{"compound": "Ca4Mg2Zn3", "space_group": "C2/m", "system": "(001) face", "method": "ML-DFT-r2SCAN", "surface energy [J m⁻²]": 0.59}
{"compound": "W3Al2GeSc3", "space_group": "C2", "system": "(201) face", "method": "ML-DFT-r2SCAN", "surface energy [J m⁻²]": 2.00}